Estimates for ideal, clean interfaces

compound  method  ideal work of separation [J/m²]
film of Co2FeAl(110) on Hf3Al3C5(0001)  ML-predicted r2SCAN+rVV10  3.52
F-43m BeSe(100) on Fm-3m PbTe(100)  ML-predicted r2SCAN+rVV10  0.52